Surrogate-model predictions for possibly hypothetical materials

ML-r²SCAN run on Pt3Sc (P4/nmm) finished: elastic shear modulus = 89 GPa
ML-r²SCAN+rVV10 run on amorphous indium scandium oxide (In0.83Sc0.17O1.5) (remark: a learned potential made the glass) finished: elastic modulus = 112 GPa
ML-r²SCAN run on Ge3Li2O7 (Pbcm) finished: optical dielectric constant = 3.18
ML-r²SCAN run on IrNb7O40Ta7Tc (P1), (-112) face finished: γ_surf = 0.89 J/m2
ML-r²SCAN+rVV10 run on AlGa3N4 (010) [wurtzite (11-20)] on a Si (110) substrate, fit 3 (remark: this method failed a lab check) finished: work of separation W_sep = 2.39 J/m2
ML-r²SCANh run on Sr3C4Te (Immm) (remark: without LO-TO splitting) finished: highest phonon wavenumber at q = 0 (without LO–TO splitting) = 1894 cm^-1
ML-r²SCAN with HSE06's shift run on amorphous Al70Si19La11 oxide (remark: a learned potential made the glass; this method failed a lab check) finished: predicted Eg (Tauc) = 6.47 eV
ML-r²SCAN run on PoSiTh (I4/mmm) finished: predicted band gap = 0.00 eV
an ML model of a dielectric-dependent hybrid + SOC run on junction between YInO3 and SrZrO3 (substrate: BaTiO3(001)) (remark: this method failed a lab check) finished: Ec(SrZrO3) - Ec(YInO3) = 0.37 eV
ML-r²SCAN+rVV10 run on Br3F5O2Rb2TaTl (P21/c) finished: elastic shear modulus = 7.2 GPa
ML-r²SCAN+rVV10 with HSE06 band edges run on 1L MoSi2N4 contacted by Sn (100) (remark: this method failed a lab check) finished: n-type Schottky barrier = 0.44 eV
ML-r²SCAN run on AgAsFLa (P4/nmm) (remark: without LO-TO splitting) finished: highest phonon wavenumber at q = 0 (without LO–TO splitting) = 271 cm^-1
ML-r²SCAN with HSE06's shift run on amorphous La-B-O-N (cation ratio La:B = 87:13, N/(N+O) = 0.26) (remark: a learned potential made the glass; this method failed a lab check) finished: predicted Eg (Tauc) = 3.15 eV
ML-r²SCAN run on CuRuSi2Y (I-4m2) finished: bulk modulus = 148 GPa
ML-HSE06 with spin-orbit coupling where it matters, averaged at 300 K, over all directions run on Be3CdSe8Zn4 (Cmm2), carriers: holes finished: average effective mass of holes with the HSE06 hybrid functional = 0.66 m_e
ML-r²SCAN+rVV10 with HSE06 band edges run on CuBr (110)/Cu2O (110) heterointerface, fit 2 finished: Ev(CuBr) - Ev(Cu2O) = -0.14 eV
ML-r²SCAN+rVV10 run on AsIn2P (I-42d), As and P on each other's sites, charge: 0 finished: antisite pair formation energy (nearby sites) = 0.06 eV
ML-r²SCAN run on HfSc7Ti7Zn8In (Cmm2) finished: heat of formation = -0.25 eV/atom
ML-HSE06 + SOC run on junction between AlAs0.625P0.375 and In0.4375Ga0.5625P (substrate: GaAs(110)) (remark: this method failed a lab check) finished: Ec(In0.4375Ga0.5625P) - Ec(AlAs0.625P0.375) = 0.17 eV
ML-HSE06 + SOC run on junction between Hg0.6875Zn0.1875Cd0.125Te and CdSe0.125Te0.875 (substrate: CdTe(001)) (remark: this method failed a lab check) finished: Ec(CdSe0.125Te0.875) - Ec(Hg0.6875Zn0.1875Cd0.125Te) = 0.63 eV
an ML model of the study of a defect (r²SCAN, against HSE06's band edges) run on AgGaSe5Zn3 (P1), tin substitutional on gallium (Sn_Ga) (remark: further charges may be stable) finished: defect formation energy at mid-gap under the most favorable growth conditions = 0.53 eV
ML-HSE06 with spin-orbit coupling run on BaS4Se3 (P43212) finished: predicted band gap = 2.21 eV
ML-r²SCAN run on AgNi2Sc8 (C2/m) finished: resistivity ρ at 300 K = 134 micro-ohm cm
ML-r²SCAN+rVV10 run on Sb (01-15) on a Cu2SnTe3 (010) substrate (remark: this method failed a lab check) finished: work of separation W_sep = 0.37 J/m2
ML-r²SCAN+rVV10 run on PdSb2 (100) on a ZnSb (100) substrate (remark: this method failed a lab check) finished: work of separation W_sep = 0.84 J/m2
ML-r²SCAN+rVV10 run on amorphous Ti–Ta–S (47 at.% Ti, 10 at.% Ta and 43 at.% S) (remark: a learned potential made the glass) finished: ΔEf = -1.10 eV/atom
an ML model of a dielectric-dependent hybrid + SOC run on Y0.5Bi0.5ScO3/PbTiO3 on SrZr0.75Sn0.25O3(001) (remark: this method failed a lab check) finished: Ev(Y0.5Bi0.5ScO3) - Ev(PbTiO3) = -0.36 eV
ML-r²SCAN run on IrSn2 on GaP(001) finished: interfacial energy = 1.03 J/m2
ML-r²SCAN+rVV10 run on GaLaSTe2 (P21/m) finished: predicted band gap = 0.74 eV
ML-HSE run on PdRb2Se16 (P-4b2) finished: predicted band gap = 1.64 eV
ML-r²SCAN+rVV10 run on amorphous Sb31Ge29Se25S15 (remark: a learned potential made the glass) finished: ΔEf = -0.07 eV/atom
ML-r²SCAN+rVV10 run on amorphous Se62Ga38 oxide (remark: a learned potential made the glass) finished: elastic modulus = 45.2 GPa